Estimated by a model fitted to DFT

compound, method, remark, work of interfacial separation [J/m²]
P63/mmc PtSn(10-10) on R32 Ni3S2(10-11), surrogate r²SCAN+rVV10, -, 1.2
P63/mmc Cd(10-11) on Fm-3m Li3Sb(111), surrogate r²SCAN+rVV10, this method failed a lab check: work of separation, 0.8
MnS(100) [Fm-3m]/CdO(100) [Fm-3m] interface, surrogate r²SCAN+rVV10, -, 0.9
TiGe2(010) [Fddd]/Rh2S3(100) [Pbcn] interface, surrogate r²SCAN+rVV10, this method failed a lab check: work of separation, 1.8